Source of all values: a machine-learned model estimating the named method's output, not calculations or measurements. Some random noise has been added.

Note on W (bcc) on Si(111) with N on the Si sublattice at the interface (remark: an idealized interface): interface segregation energy (referenced to the dopant inside the semiconductor, negative if the best interface site attracts it) with ML-predicted r2SCAN is -1.1 eV.
The ML-predicted r2SCAN number for the bulk-to-interface transfer energy (dopant energy at the best interface site minus that in the semiconductor) of the Mo/Si(110) interface with one Ni atom in an interstitial position (remark: an idealized interface) is -1.3 eV.
The ML-predicted r2SCAN functional places the bulk-to-interface segregation energy for a single B interstitial at the junction of amorphous Y0.8Ta0.2O1.7 and SiGe3(001) (remark: an idealized interface; a learned potential made the glass) at -2.7 eV.
According to ML-predicted r2SCAN, the segregation energy (energy change on moving the dopant from inside the semiconductor to its most stable interface site) for an extra S atom between lattice sites placed at the Y3Si5 (AlB2 type with ordered vacancies)-on-Ge(111) interface (remark: an idealized interface) equals -2.70 eV.
System: Nb at an interstitial site at the buried interface of Lu-covered Si(111) (remark: an idealized interface); functional: ML-predicted r2SCAN; segregation energy (negative when the best interface site is more stable than a site inside the semiconductor): -2.9 eV.
